ML estimates for known or invented materials (not first-principles results):

At the ML-PBEsol+U level, Ca3O4 in Fd-3m shows an electronic permittivity of 3.40. At the ML-DFT-r2SCAN level, GdO8RbTe2 in C2/c shows an electronic permittivity by r2SCAN of 3.54. At the ML-r2SCAN and HSE06 level, SrCuGe4O10 in P4/ncc shows an electronic permittivity of 2.96. According to ML-DFT-r2SCAN, K4LiTaPb2S5O22 in P42nm has an electronic permittivity by r2SCAN of 2.77.